Formula  Space group  Case  Method  Remark  Result
AgBaBi2Mg  No. 119  -  ML-r²SCAN+rVV10  -  Drude plasma energy ħΩ_p 3.37 eV
amorphous Fe0.64Nb0.29Ge0.07  -  -  ML-DFT (r2SCAN)  a learned potential made the glass  density 8.08 g cm⁻³
amorphous Ag49S17Se34  -  -  ML-r²SCAN+rVV10  a learned potential made the glass  modulus of elasticity 34.4 GPa
NaBr(110)/CuInS2(110) junction  -  -  ML-r²SCAN+rVV10 with HSE06 band edges  -  barrier height for holes going from NaBr to CuInS2 -2.32 eV
Ni4Pt7  No. 2  (203) slab  ML-DFT (r2SCAN)  -  work function 5.25 eV
KN9Sc6Zr2  No. 164  (11-22) slab  ML-DFT (r2SCAN)  -  surface energy 1.51 J m-2
Fe7Ir  Immm  -  ML-DFT (r2SCAN)  -  Drude plasma energy ħΩ_p 5.07 eV
Mn13Co6Sb3As13  Cm  -  ML-DFT (r2SCAN)  -  ΔE_f -0.30 eV/atom